ML estimates for possibly hypothetical materials (not simulated directly):

1. ScRhSn2 (Cmcm): ML-r²SCAN universal anisotropy index 1.78
2. AuBiErIO4 (Pna2_1, No. 33): ML-r²SCAN universal anisotropy index 1.63
3. ScGa3N4 (Cm): ML-r²SCAN universal anisotropy index 0.123
4. AgAs6Ca4Cu2In3 (R-3m, No. 166): ML-r²SCAN universal anisotropy index 0.30
5. Ag2Zn (C2/m, No. 12): ML-r²SCAN universal anisotropy index 3.1
6. Pd2TeY5 (I4/mcm, No. 140): ML-r²SCAN universal anisotropy index 0.58
7. CuGaV6 (Pm-3, No. 200): ML-r²SCAN universal anisotropy index 0.240
8. Al2CuTi (Pmmn, No. 59): ML-r²SCAN universal anisotropy index 0.31
9. Ba2Mn5OV2 (P4mm, No. 99): ML-r²SCAN universal anisotropy index 0.54
10. In2Mo18PdV3 (P4/mmm, No. 123): ML-r²SCAN universal anisotropy index 0.36
11. Zr6Sc6AlGa2Sb3 (Cc): ML-r²SCAN universal anisotropy index 0.29
12. Ba2Fe2S5 (Cmc2_1, No. 36): ML-r²SCAN universal anisotropy index 0.65
13. Au2CaLa (Fm-3m, No. 225): ML-r²SCAN universal anisotropy index 0.068
14. Rh2TiZr (P4/mmm, No. 123): ML-r²SCAN universal anisotropy index 0.53
15. CGd3Tl (Pm-3m, No. 221): ML-r²SCAN universal anisotropy index 0.033
16. Ti8TaAl2 (C2/m): ML-r²SCAN universal anisotropy index 1.22
17. YInSn (Cmcm): ML-r²SCAN universal anisotropy index 0.41
18. CoGa16La4Rh3Ru8 (R-3m, No. 166): ML-r²SCAN universal anisotropy index 0.259
19. Cu4NiPt2 (Cmmm, No. 65): ML-r²SCAN universal anisotropy index 1.34
20. InZnZr2 (P4/mmm, No. 123): ML-r²SCAN universal anisotropy index 2.64
21. Ag3Au13Cu4Ga12Pt2 (I-4m2, No. 119): ML-r²SCAN universal anisotropy index 1.20
22. InAsTe (Pnma): ML-r2SCAN+rVV10 universal anisotropy index 2.01
23. Sc3Sn6TbZr3 (I4mm, No. 107): ML-r²SCAN universal anisotropy index 0.34
24. Au5LaRh2Sb2Zn (Ima2, No. 46): ML-r²SCAN universal anisotropy index 0.72
25. C3GaZr4 (R-3m, No. 166): ML-r²SCAN universal anisotropy index 0.052
26. MnSb2Te4 (C2/m, No. 12): ML-r2SCAN+rVV10 universal anisotropy index 2.82
27. RhZn4 (P4/mmm, No. 123): ML-r²SCAN universal anisotropy index 1.75
28. O7PtV2 (Pa-3, No. 205): ML-r2SCAN+U universal anisotropy index 0.58
29. BeCr2S4 (Fd-3m): ML-r²SCAN universal anisotropy index 0.097
30. La2Sb2Y (P4/mbm, No. 127): ML-r2SCAN+rVV10 universal anisotropy index 0.205
31. WRhPt3 (C2/c): ML-r²SCAN universal anisotropy index 0.37
32. CuN2 (P2_1/c, No. 14): ML-r²SCAN universal anisotropy index 2.75